Approximate values: calculated results with some random noise added.

In the case of a triclinic In4Sn3O12(001)/monoclinic Y2SiO5(11-1) heterostructure, the CBM of In4Sn3O12 relative to Y2SiO5 from approximate r2SCAN+rVV10 with HSE06 band edges is about -3.88 eV.
If approximate DFT-r2SCAN is used for the Cd-for-Ga or Cd-for-In substitution at the heterointerface of In0.5Ga0.5As on (001)-oriented InP (1.43×10¹⁴ per cm²), the resulting ΔE_seg (In0.5Ga0.5As bulk → interface) is about 0.14 eV.
This section concerns a tetragonal SnO(001)/rhombohedral MoS2(0001) heterostructure, whose CBM of SnO relative to MoS2 in approximate r2SCAN+rVV10 with HSE06 band edges is -0.23 eV.
The approximate DFT-HSE06 number for the VBM of In0.5Ga0.5As relative to InP of the In0.5Ga0.5As/InP(001) interface is about 0.4 eV.
Entry for Zn on Si's site next to interstitial C in diamond cubic Si (Fd-3m) (remark: Zn_Si–C_i(0) can rearrange into a lower defect; Zn_Si–C_i(0) has rearranged away from the named sites; the host may rearrange around Zn_Si–C_i(0); Zn_Si–C_i can rearrange into a lower defect): approximate DFT-HSE06 (0/1−) thermodynamic transition level above the valence band edge = 0.56 eV.
Estimated E_seg (bulk → site) for the Si/amorphous Ti0.50Si0.50 interface (sample 10) with Sn in place of Si at site 3 of layer 1 (neighboring atoms: 2 Ti and 3 Si) (approximate r2SCAN (VASP, relaxed)): -0.5 eV.
Within the approximate DFT-HSE06 approximation, the metastable (1+/0) thermodynamic transition level below the conduction band edge for a pair made of a Cl atom occupying an O lattice site and a vacancy on the Zr sublattice in monoclinic zirconium(IV) oxide (P2_1/c) (remark: Cl_O–v_Zr(+1) can rearrange into a lower defect; the host may rearrange around Cl_O–v_Zr(+1); Cl_O–v_Zr(0) can rearrange into a lower defect; the host may rearrange around Cl_O–v_Zr(0); Cl_O–v_Zr can rearrange into a lower defect) takes the value 3.7 eV.
According to approximate DFT-r2SCAN, the lowest energy found at a separation of 3.85 Å relative to the nearest-neighbor pair (charge state +1) for Al on Si's site next to S on Si's site in diamond cubic Si (Fd-3m) equals 0.9 eV.
In this work, the E(Ga site, bulk GaN) − E(main interface site) for B in place of Al or Ga at the interface of AlN on GaN(0001) (2.85×10¹⁴ per cm²) at the approximate DFT-r2SCAN level is about 0.0 eV.
For a system consisting of a pair made of a Be atom occupying a Ga lattice site and a Be atom occupying a Ga lattice site in CuAu-I ordered InGaAs2 (an ordered alloy) (remark: Be_Ga–Be_Ga(-2) can rearrange into a lower defect), the approximate DFT-HSE06 binding energy of the complex (neutral defects, isolated defects minus complex) is -0.23 eV.
Question: For F as an interstitial at the interface of In0.5Ga0.5P on GaAs(001) (0.78×10¹⁴ per cm²), what is the ΔE_seg (GaAs bulk → interface) in approximate DFT-r2SCAN? Answer: about -0.27 eV.
Checked the approximate DFT-HSE06 binding energy of the complex (neutral defects, isolated defects minus complex) for a pair made of a Ga atom occupying a Zn lattice site and a vacancy on the O sublattice in wurtzite zinc monoxide (P6_3mc) and got -0.1 eV.
Density functional theory with approximate HSE06 (VASP, unrelaxed) puts the change in electron Schottky barrier height for the indium dopant replacing silicon at site 4 of atomic plane 2 (coordinated by 4 Si) at the interface between silicon and amorphous Mo0.33Si0.67, sample 2 at about 0.22 eV.
The table lists the approximate DFT-HSE06 (5+/3+) thermodynamic transition level above the valence band edge for Mg on Ga's site next to S on O's site in beta-Ga2O3 (C2/m) (remark: Mg_Ga–S_O(+5) has rearranged away from the named sites; Mg_Ga–S_O(+5) may not be converged) as about 1.16 eV.
